Example 2.3. MgSe₂O₇ has an ML-estimated thermal conductivity κ of 3.3 W/(m K).

Example 2.3. MgI₁.₄Br₀.₆O₆ has an ML-estimated band gap of 4.41 eV.

Example 2.3. Be₅Cl₂O₄ has an ML-estimated formation enthalpy of -2.7 eV/atom.

Example 2.3. Tl₂Li has an ML-estimated volume per atom of 25 Å³.

Example 2.3. Y₂N has an ML-estimated work function Φ of 2.44 eV.

Example 2.3. Tb₃BW₄O₁₈ has an ML-estimated static permittivity of 16.

Example 2.3. Zn3Nd2Ti3O12 has an ML-estimated Hill shear modulus of 73 GPa.

Example 2.3. Tb₂SiSO₄ has an ML-estimated volume per atom of 13.7 Å³.

Example 2.3. Cs₂SnO₀.₀₅Cl₀.₉₅Br₅ has an ML-estimated band gap of 3.07 eV.

Example 2.3. Si2K2Te5 has an ML-estimated formation enthalpy of -0.59 eV/atom.

Example 2.3. Sc0.05Li0.95CdP has an ML-estimated band gap of 1.07 eV.

Example 2.3. MoO₀.₆S₁.₄ has an ML-estimated band gap of 1.12 eV.

Example 2.3. Mo₂Li₂O₇ has an ML-estimated static permittivity of 7.9.

Example 2.3. ScBi2Ni has an ML-estimated Debye temperature of 161 K.

Example 2.3. Mn₀.₀₀₁₈Si₀.₀₅₇₂Sn₀.₀₁₅Ge₀.₉₂₆ has an ML-estimated band gap of 0.62 eV.

Example 2.3. ErGe₂Pd₂ [No. 139] has an ML-estimated lattice constant c of 6.30 Angstrom.